These calculated values have been blurred a little, so none is exact

Within approximate HSE06, the F_N substitutional defect immediately neighbouring substitutional Be on the Ga site in α-GaN is found to have a binding energy with pair and constituents neutral of 3.33 eV.

Within approximate HSE06, the first-neighbour pair formed by an empty Si lattice site and the Hf-on-Si substitution in α-quartz SiO2 (remark: the host may rearrange around Hf_Si–v_Si(-1); Hf_Si–v_Si can rearrange into a lower defect) is found to have a binding energy (positive if they attract) (Hf_Si(0) + v_Si(-1) → Hf_Si–v_Si(-1)) of 3.92 eV.

A complex of Ca at a Hf site and substitutional Y on the Hf sublattice in monoclinic HfO2 was studied in approximate HSE06 (remark: the host may rearrange around Ca_Hf–Y_Hf(0); the host may rearrange around Ca_Hf(0)), where its binding energy for all-neutral constituents equals 0.74 eV.

N replacing an O atom paired with Ti on the Zr site in monoclinic ZrO2 (P21/c) was studied in approximate HSE06, where its energy lowering upon pairing, N_O(-1) + Ti_Zr(-1) → N_O–Ti_Zr(-2) equals -0.36 eV.

Within approximate HSE06, the N-on-O substitution adjacent to Al substituting for In in bixbyite In2O3 (remark: the host may rearrange around Al_In–N_O(+4)) is found to have an energy lowering upon pairing, Al_In(0) + N_O(+4) → Al_In–N_O(+4) of 0.77 eV.

The nearest-neighbour configuration of one S atom in place of a host Si atom and the Ga_Si substitutional defect in diamond cubic Si (Fd-3m) was studied in approximate HSE06, where its complex binding energy, Ga_Si(-1) + S_Si(+2) → Ga_Si–S_Si(+1) equals 1.14 eV.

Within approximate HSE06, a single Mg atom replacing Al as a nearest neighbour of an extra H atom between lattice sites in theta-Al2O3 is found to have a binding energy (positive if they attract) (Mg_Al(-1) + H_i(+1) → Mg_Al–H_i(0)) of 0.8 eV.

A complex of F replacing an O atom and a H interstitial in cubic Sc2O3 was studied in approximate HSE06, where its binding energy (positive if they attract) (F_O(+1) + H_i(+1) → F_O–H_i(+2)) equals -0.49 eV.

Ga on Si's site next to vanadium (V, which isn't a vacancy) on Si's site in 4H-SiC (P63mc) was studied in approximate hybrid DFT (HSE06), where its binding energy (Ga_Si⁻¹ + vanadium_Si⁻¹ -> (Ga_Si-vanadium_Si)⁻², positive = bound) equals -0.46 eV.